IrO2 on 6H-SiC(0001) by ML-r²SCAN with HSE06 band edges (remark: this method failed a lab check) => p-type barrier height 1.30 eV